* PbTiO3/Ba0.5Sr0.5Hf0.25Ti0.75O3 heterojunction on LaScO3(001): an ML model of a dielectric-dependent hybrid + SOC (remark: this method failed a lab check) hole barrier from the first layer into the second 0.95 eV